Surrogate-model predictions for real and hypothetical materials

We ran ML-r²SCAN on Be7CdTe7Se (#6) (temperature: 300) and found that its κL (avg., isotopically pure, 300 K, r2SCAN-BTE) is 14 W/m·K.
We ran ML-r²SCAN on V6CoNi (#200) and found that its formation enthalpy is -0.2 eV/atom.